SmAg2V3 [#191]
functional: ML-r²SCAN
remark: 4f moments left out
net magnetization: 0.00 Bohr magnetons per atom

Mn6FeBi [P4/mmm]
functional: ML-r²SCAN
Ranganathan–Ostoja-Starzewski anisotropy index: 1.3

LiAlSnS4 [#82], 300 K
functional: ML-r²SCAN
κ-weighted median phonon speed: 2.4 km s⁻¹

CaBe2SO6 [#15]
functional: ML-r2SCAN shifted to the HSE06 gap
direct optical absorption onset E_onset at 1 μm⁻¹: 7.8 eV

Ni3P2Se8 [#164]
functional: ML-r2SCAN+rVV10 shifted to the HSE06 gap
refractive-index anisotropy at 589 nm: 0.3

CsKRb2Cl4 [#10]
functional: ML-HSE06
predicted spin-orbit-corrected direct band-gap energy: 6.1 eV

Ag(NH3)I [#11]
functional: ML-r2SCAN+rVV10 and r2SCAN
polaron-renormalized electron effective mass: 0.5 m_0

Zr10TaGa2P2C6 [#25]
functional: ML-r²SCAN
predicted E_g^SOC: 0.0 eV